{"compound": "Ho2InS", "space_group": "Cmcm", "system": "(101) surface", "method": "ML-r²SCAN", "work function Φ [eV]": 3.41}
{"compound": "interface between Zr₂Pd and GaAs (110)", "method": "ML-r²SCAN", "interfacial energy σ [J/m2]": -0.25}
{"compound": "Zr₈Pd₂Pt intermetallic", "space_group": "#12", "method": "ML-r²SCAN", "plasma frequency ωp [eV]": 2.61}
{"compound": "Ba₃RaAl₂H₁₄O₁₄", "space_group": "#12", "method": "ML-r²SCAN", "effective mass of electrons [m_e]": 0.46}
{"compound": "cubic boron antimonide", "method": "ML-HSE06 with spin-orbit coupling", "estimated energy gap [eV]": 1.26}
{"compound": "amorphous Hf₀.₅₇Y₀.₄₃O₁.₇₈", "method": "ML-r2SCAN with HSE06's shift", "remark": "a learned potential made the glass; this method failed a lab check", "estimated Tauc optical gap [eV]": 5.49}
{"compound": "Ti₂Cr₄P₃O₂₀", "space_group": "#1", "method": "ML-r2SCAN+U", "hole effective mass [m_e]": 7.2}
{"compound": "Li₄(OH)₃Br", "space_group": "#11", "method": "ML-r²SCAN", "remark": "without LO-TO splitting", "highest Γ-point phonon frequency [cm^-1]": 3775}